Estimated by a model fitted to DFT

{"compound": "wurtzite GaN", "space_group": "P63mc", "system": "Fe on Ga's site next to interstitial Ni", "method": "ML-estimated HSE06", "binding energy for neutral defects (positive = bound) [eV]": 0.52}
{"compound": "wurtzite ZnO", "space_group": "P63mc", "system": "Ga on Zn's site next to interstitial Co", "method": "estimated HSE06", "binding energy for (Ga_Zn-Co_i)^2+ formed from Ga_Zn^+ + Co_i^+ (positive = bound) [eV]": -0.65}
{"compound": "zinc-blende InP", "system": "sodium-nickel pair (Na_In–Ni_i)", "method": "ML-predicted HSE06", "binding energy for (Na_In-Ni_i)^2- formed from Na_In^2- + Ni_i^0 (positive = bound) [eV]": 0.46}
{"compound": "4H-SiC", "system": "gallium-hafnium pair (Ga_Si–Hf_C)", "method": "surrogate HSE06", "remark": "shallow levels aren't counted", "(3+/2+) defect level above the top of the valence band [eV]": 0.03}
{"compound": "A-La2O3", "system": "iodine-silicon pair (I_O–Si_O)", "method": "estimated HSE06", "binding energy for neutral defects (positive = bound) [eV]": 2.39}
{"compound": "diamond cubic Si", "space_group": "Fd-3m", "system": "arsenic-cobalt pair (As_Si–Co_i)", "method": "ML-estimated HSE06", "binding energy for EF at the CBM (positive = bound) [eV]": 0.22}
{"compound": "monoclinic HfO2", "system": "yttrium-nitrogen pair (Y_Hf–N_i)", "method": "ML-HSE06", "remark": "shallow levels aren't counted", "(2+/+) defect level below the bottom of the conduction band [eV]": 4.45}
{"compound": "HfZrO4", "space_group": "Pc", "system": "S on O's site next to Y on Hf's site, an ordered alloy", "method": "ML-predicted HSE06", "binding energy for Fermi level at the host's own trapped hole's level (positive = bound) [eV]": 1.04}
{"compound": "MgO", "space_group": "Fm-3m", "system": "Mn on Mg's site next to interstitial Mn", "method": "estimated HSE06", "binding energy for (Mn_Mg-Mn_i)^0 formed from Mn_Mg^0 + Mn_i^0 (positive = bound) [eV]": 0.98}
{"compound": "β-Ga2O3", "space_group": "C2/m", "system": "Mn on Ga's site next to interstitial Mn", "method": "ML-HSE06", "binding energy for (Mn_Ga-Mn_i)^2+ formed from Mn_Ga^0 + Mn_i^2+ (positive = bound) [eV]": 0.67}
{"compound": "α-Al2O3", "space_group": "R-3c", "system": "Be on Al's site next to Se on O's site", "method": "ML-HSE06", "binding energy for (Be_Al-Se_O)^5+ formed from Be_Al^2+ + Se_O^3+ (positive = bound) [eV]": 2.02}
{"compound": "α-quartz GeO2", "system": "vacancy-assisted diffusion of substitutional bromine on oxygen sites, +1 charge state", "method": "ML-predicted r2SCAN", "migration barrier [eV]": 3.46}
{"compound": "alpha-quartz SiO2", "system": "beryllium-copper pair (Be_Si–Cu_Si)", "method": "ML-predicted HSE06", "remark": "shallow levels aren't counted", "(+/0) defect level above the top of the valence band [eV]": 0.23}
{"compound": "α-CaF2", "system": "gallium-oxygen pair (Ga_Ca–O_i)", "method": "surrogate HSE06", "binding energy for (Ga_Ca-O_i)^+ formed from Ga_Ca^+ + O_i^0 (positive = bound) [eV]": 0.36}
{"compound": "zinc-blende GaP", "space_group": "F-43m", "system": "oxygen-nickel pair (O_P–Ni_i)", "method": "ML-predicted HSE06", "binding energy for neutral defects (positive = bound) [eV]": 0.58}
{"compound": "monoclinic ZrO2", "space_group": "P21/c", "system": "barium-yttrium pair (Ba_Zr–Y_Zr)", "method": "ML-predicted HSE06", "binding energy for (Ba_Zr-Y_Zr)^- formed from Ba_Zr^0 + Y_Zr^- (positive = bound) [eV]": 0.31}
{"compound": "diamond-cubic Ge", "system": "tellurium-lithium pair (Te_Ge–Li_i)", "method": "estimated HSE06", "remark": "shallow levels aren't counted", "(3+/+) defect level above the top of the valence band [eV]": 0.44}
{"compound": "ordered zinc-blende Si0.5Ge0.5", "system": "zirconium diffusing interstitially, +2 charge state", "method": "surrogate r2SCAN", "migration barrier [eV]": 1.83}
{"compound": "beta-Si3N4", "system": "vacant silicon site complexed with an interstitial vanadium atom", "method": "ML-predicted HSE06", "binding energy for (Va_Si-vanadium_i)^+ formed from Va_Si^- + vanadium_i^2+ (positive = bound) [eV]": 4.71}
{"compound": "bixbyite In2O3", "space_group": "Ia-3", "system": "nickel-zirconium pair (Ni_In–Zr_In)", "method": "ML-predicted HSE06", "binding energy for (Ni_In-Zr_In)^0 formed from Ni_In^- + Zr_In^+ (positive = bound) [eV]": 0.43}
{"compound": "TiO2", "space_group": "I41/amd", "system": "vanadium migration by the interstitial mechanism, anatase, charge +2", "method": "ML-estimated r2SCAN", "migration barrier [eV]": 1.23}
{"compound": "cubic ZnSe", "system": "calcium-lithium pair (Ca_Zn–Li_Zn)", "method": "ML-HSE06", "binding energy for (Ca_Zn-Li_Zn)^0 formed from Ca_Zn^0 + Li_Zn^- + h⁺ (positive = bound) [eV]": 0.11}
{"compound": "zinc-blende GaAs", "space_group": "F-43m", "system": "aluminum-cadmium pair (Al_Ga–Cd_Ga)", "method": "ML-predicted HSE06", "binding energy for EF at midgap (positive = bound) [eV]": 0.01}
{"compound": "rhombohedral perovskite AlLaO3", "system": "manganese-niobium pair (Mn_La–Nb_La)", "method": "surrogate HSE06", "binding energy for (Mn_La-Nb_La)^0 formed from Mn_La^- + Nb_La^+ (positive = bound) [eV]": 0.49}